ML estimates for real and hypothetical materials (not first-principles results).

Ag5 Cu5 In2 Nd2 O12 in No. 166 by ML-DFT (r2SCAN) (remark: without LO-TO splitting) => highest zone-center phonon 699 cm-1